compound; method; remark; hole barrier from the first layer into the second [eV]
AlSb/In0.25Al0.75As heterojunction, (001) orientation, at the in-plane lattice constant of GaSb; ML-HSE06 + spin-orbit coupling; this method failed a lab check; 0.35
GaAs0.6875P0.3125/In0.125Al0.375Ga0.5As0.4375P0.5625 heterojunction, (110) orientation, at the in-plane lattice constant of In0.1875Ga0.8125As; ML-HSE06 + spin-orbit coupling; this method failed a lab check; 0.31
ZnO/In0.1875Al0.8125N heterojunction, (0001) orientation, at the in-plane lattice constant of Al0.5Ga0.5N; ML-HSE06 + spin-orbit coupling; this method failed a lab check; 0.43
InP/Hg0.3125Cd0.6875S heterojunction, (110) orientation, at the in-plane lattice constant of InP; ML-HSE06 + spin-orbit coupling; this method failed a lab check; 0.60
Si0.78125Ge0.21875/Si on Ge(110); ML-HSE06 + spin-orbit coupling; this method failed a lab check; 0.11
Zn0.125Cd0.1875Mg0.6875Te/CdTe heterojunction, (001) orientation, at the in-plane lattice constant of CdTe; ML-HSE06 + spin-orbit coupling; this method failed a lab check; -0.41
Si0.75Ge0.25/Sn0.375Ge0.625 heterojunction, (001) orientation, at the in-plane lattice constant of Si; ML-HSE06 + spin-orbit coupling; this method failed a lab check; -1.07
In0.75Al0.25P/GaAs on InP(001); ML-HSE06 + spin-orbit coupling; this method failed a lab check; -0.66